Output of a DFT surrogate (not calculations)

When Sr vacancy (Va_Sr) diffusion in Rb4Sr2Ti2SnO10 (P-1, #2) (ion charge: 3, path: the easiest) is calculated with ML-HSE06 on a learned potential's paths, the migration energy barrier is 1.6 eV. We ran ML-r2SCAN on a learned potential's paths on Mn diffusing interstitially in MnPt5Si (P4/mmm, #123) (path: the easiest) and found that its migration energy barrier is 1.6 eV. We ran ML-r2SCAN on a learned potential's paths on O vacancy (Va_O) diffusion in Mg3Nb2O8 (Cmce, #64) (ion charge: 1, path: the easiest) and found that its migration energy barrier is 0.9 eV. We ran ML-HSE06 on a learned potential's paths on S migration by the interstitial mechanism in WS2 (R3m) (path: the easiest) and found that its migration energy barrier is 0.1 eV. When Hf migration by the interstitial mechanism in Hf7TcO16 (P6322) (charge: 3, path: the easiest) is calculated with ML-HSE06 on a learned potential's paths, the migration energy barrier is 2.1 eV. We ran ML-HSE06 on a learned potential's paths on Si vacancy (Va_Si) diffusion in ordered Sr3Ge0.875Si0.125O5 (Imm2, #44) (ion charge: 2, path: the easiest) and found that its migration energy barrier is 2.8 eV. When Sr migration by the vacancy mechanism in SrSi2O5 (Pnma) (charge: 2, path: the easiest) is calculated with ML-HSE06 on a learned potential's paths, the migration energy barrier is 1.8 eV. We ran ML-r2SCAN on a learned potential's paths on O vacancy (Va_O) diffusion in KIr4O8 (C2/m, #12) (path: the easiest) and found that its migration energy barrier is 2.0 eV. When O vacancy (Va_O) diffusion in stannous oxide (SnO) (Pbcn, #60) (path: the easiest) is calculated with ML-r2SCAN on a learned potential's paths, the migration energy barrier is 0.8 eV. We ran ML-r2SCAN on a learned potential's paths on Sr vacancy (Va_Sr) diffusion in SrRh2Ge2 (I4/mmm, #139) (path: the easiest) and found that its migration energy barrier is 2.4 eV. When Zn vacancy (Va_Zn) diffusion in zinc(II) sulfide (ZnS) (F-43m, #216) (ion charge: 2, path: the easiest) is calculated with ML-r2SCAN on a learned potential's paths, the migration energy barrier is 1.2 eV. We ran ML-r2SCAN on a learned potential's paths on Cu vacancy (Va_Cu) diffusion in copper(II) metaphosphate (CuP2O6) (P-1, #2) (ion charge: 2, path: the easiest) and found that its migration energy barrier is 1.4 eV.